Approximate values from a learned model for real and hypothetical materials (not first-principles results)

tetragonal Sc₅SbTe₄ in I4/m, #87, neutral Vac(Sb) defect, Sb-rich growth conditions by ML-r2SCAN meta-GGA → defect formation energy 3.34 eV
tetragonal GaZn₂CuS₄ in I4̄2m, #121, neutral Vac(S) defect, S-rich growth conditions by ML-r2SCAN meta-GGA → defect formation energy 3.45 eV
orthorhombic ordered GaSb₀.₅As₁.₅ in Cmc2₁, #36, neutral Vac(Ga) defect, Ga-rich growth conditions by ML-r2SCAN meta-GGA → defect formation energy 2.54 eV
hexagonal InSc₂Mg₆Ge₄O in P6₃/mmc, #194, neutral Vac(Sc) defect, Sc-rich growth conditions by ML-r2SCAN meta-GGA → defect formation energy 3.15 eV